Machine-learning estimates, not calculations

compound; method; remark; work of separation [J/m²]
Fm-3m NbN(100) on Fd-3m LiZn(110); ML-estimated r2SCAN+rVV10; -; 1.53
P4/mmm Sr2Nb5O9(001)/C2/m Hf2Te(001) interface; ML-estimated r2SCAN+rVV10; -; 1.08
P2_1/m Ir4Si5(001)/I4/mcm AgAuF4(100) interface; ML-estimated r2SCAN+rVV10; this method failed a lab check: work of separation; 3.82
Cmc2_1 WP2(010)/Pnma PbCl2(100) interface; ML-estimated r2SCAN+rVV10; this method failed a lab check: work of separation; 0.38
P-3m1 Nd2O2Se(01-11)/Fm-3m K2Se(110) interface; ML-estimated r2SCAN+rVV10; -; 0.47
I4_1/amd YSi2(001)/Pca2_1 PtGeSe(100) interface; ML-estimated r2SCAN+rVV10; this method failed a lab check: work of separation; 1.5
CuPd(110) on Y2SiO5(001) (X2 oxyorthosilicate structure); ML-estimated r2SCAN+rVV10; this method failed a lab check: a work of adhesion's change between two substrates; 1.06
Cmcm LaRh(010)/P4/mmm TiAl(101) interface; ML-estimated r2SCAN+rVV10; -; 2.31
P6_3/mmc Be(10-11)/I4/mmm Bi2O2Se(101) interface; ML-estimated r2SCAN+rVV10; this method failed a lab check: work of separation; 0.78
Fm-3m CrN(100)/Pnma CaH2(001) interface; ML-estimated r2SCAN+rVV10; -; 1.25
interface between Cu3Au(111) and scheelite-structured PbWO4(001); ML-estimated r2SCAN+rVV10; this method failed a lab check: a work of adhesion's change between two substrates; 0.74
P21/c As2S3(010) on Fd-3m ZnGa2O4(110); ML-estimated r2SCAN+rVV10; -; 0.7